Formula, Space group, Case, Method, Remark, Result
YFe4B(11-22), P6/mmm, -, "ML-BEEF-vdW, on RPBE's structures", -, E_ads(H) from BEEF-vdW -0.76 eV
InAlN2(110), I-42d, from the bulk band edges, ML-DFT-HSE06, -, ionization potential (IP) 6.25 eV
Na4Mg3H10, Cmce, -, ML-DFT-r2SCAN, -, predicted band-gap energy 4.02 eV
Li2BiSbTe4, P2/m, "(001) surface, from the bulk band edges", ML-DFT-HSE06, -, ionization potential (IP) 4.36 eV
LiAlCr4Te8, F-43m, -, ML-DFT-r2SCAN, -, shear modulus 24.2 GPa
NaScGe2O6, C2/c, -, ML-DFT-r2SCAN, -, shear modulus 50 GPa
"a-Si–Al–Y–O–N (29.3 at.% Si, 6.2 at.% Al, 1.1 at.% Y, 50.7 at.% O and 12.7 at.% N)", -, -, ML-DFT-HSE06, a learned potential made the glass, predicted E_gap (incl. tail states) 4.93 eV
Y2MgHfN(214), P4/mmm, -, ML-DFT-r2SCAN, -, E_surf 1.42 J/m2
Sc2O3 (scandium(III) oxide), C2/m, "Zr dopant on a Sc site, in the growth that favours it most", ML-r2SCAN with HSE06 band edges, further charges may be stable, ΔHf (EF = E_VBM + Eg/2) -1.44 eV
P-4m2 InGaP2(112) [zincblende (110)] on P-6m2 WC(11-20), -, -, ML-r2SCAN+rVV10, this method failed a lab check, work per unit area to separate the interface into two free surfaces 2.62 J/m2
Bi2S2Se, R-3m, -, ML-r2SCAN+D4, -, predicted band-gap energy 0.96 eV
SrNdGaO4(010), Cmmm, -, an ML model of the study of adsorption in HSE06+D4 (starting from r2SCAN's structures), -, E_ads of OH (HSE06+D4) 1.44 eV
amorphous SiO2/HfO2 with an oxide layer of 75% Ti and 25% W, -, -, ML-DFT-r2SCAN, a learned potential made the glass; this method failed a lab check; the HfO2 is largely crystalline, shift in threshold voltage -0.150 V
Pd2VTeSe2, P21/m, -, ML-r2SCAN+rVV10, -, bulk modulus K 42.6 GPa
Cr2Sb(101), P4/nmm, -, ML-DFT-r2SCAN, -, vacuum work function 4.13 eV
Ba2IrAu(001), Amm2, -, ML-RPBE, -, RPBE ΔE_ads(*N) 0.36 eV
Ba2MgInIr, R3m, -, ML-DFT-HSE06, -, predicted band-gap energy 0.00 eV
SiO₂-La₂O₃ glass (molar ratio 99:1), -, -, ML-DFT-r2SCAN, a learned potential made the glass, formation energy per atom (ΔEf) -2.94 eV atom⁻¹
junction between InAs0.8125Sb0.1875 and AlSb on InP(110), -, -, ML-HSE06 with spin–orbit coupling, this method failed a lab check, CBO (AlSb relative to InAs0.8125Sb0.1875) 0.78 eV
Tl(0001)/AlF3(10−10) interface, -, -, ML-r2SCAN+rVV10 with HSE06 band edges, -, Schottky barrier Φn 1.51 eV
CaSn(AlO3)2, R-3, temperature: 300, ML-DFT-r2SCAN, -, direction-averaged phonon thermal conductivity of the isotopically pure crystal at 300 K from the Boltzmann transport equation with r2SCAN 12.3 W/m-K
AlB2 (aluminium diboride), P6/mmm, -, ML-DFT-r2SCAN, -, electron-phonon resistivity at 300 K 3.77 uOhm cm
LiSr, Pm-3m, -, ML-DFT-r2SCAN, -, shear modulus 6.5 GPa
X1-Sm2SiO5(10-1), -, -, ML-DFT-r2SCAN, -, E_surf 0.92 J/m2